However they are worded, all statements below give machine-learned estimates of the named method's results, not calculations or measurements. Some random noise has been added.

For the interface between Pt(111) and YF3(010) (β-YF3 structure) containing a sheet density of 2.7e14 carbon atoms per cm² (remark: this method failed a lab check: a work of adhesion's change between two substrates), the work of separation at the ML-predicted r2SCAN+rVV10 level of theory is 0.3 J/m2.
In ML-predicted r²SCAN, the relaxed separation work associated with Pt(111) on Ni2B(101) (CuAl2 structure) with 9.4 carbon atoms per square nanometre where the two meet (remark: not checked against measurements) is about 2.2 J/m2.
If you need the relaxed interfacial work of separation for an interface holding 2.6e14 atoms/cm² of oxygen between CoAl(110) and TaN(10-10) (tungsten carbide structure) (remark: not checked against measurements), ML-predicted r²SCAN gives 1.2 J/m2.
Estimated relaxed film-substrate work of separation for Pt(001) on Li2O(110) (antifluorite structure) with nitrogen at an areal density of 4.5 nm^-2 trapped beneath the film (remark: not checked against measurements) (ML-predicted r²SCAN): 0.74 J/m2.
In this work, the relaxed interfacial work of separation for a film of Ag(111) on TiSi2(001) (C49 structure) with phosphorus at an areal density of 9.1 nm^-2 at the interface (remark: not checked against measurements) at the ML-predicted r²SCAN level is about 0.9 J/m2.
Modelling ZrO2(101) (tetragonal zirconia structure) covered first with 11.0 atoms/nm² of chlorine and then with Ni(111) (remark: not checked against measurements) with ML-predicted r²SCAN, one finds that the relaxed work of separation is about 0.2 J/m2.
Here the separation energy per unit area (after relaxation, impurity kept on the side that minimizes the energy) for MoB2(10-14) (rhombohedral MoB2 structure) coated with CoAl(110), with 5.7e14 hydrogen atoms per square centimetre at the boundary (remark: this method has passed no lab check, and failed one on pairs that react) is given by ML-predicted r2SCAN+rVV10 as 2.72 J/m2.
Note on the Mo(110)/AlPO4(10-12) (berlinite structure) stack with 1.1e15 atoms/cm² of chlorine between the layers (remark: this method failed a lab check: a work of adhesion's change between two substrates): work of separation (relaxed, with the impurity staying on whichever surface gives the lower energy) with ML-predicted r2SCAN+rVV10 is 0.4 J/m2.
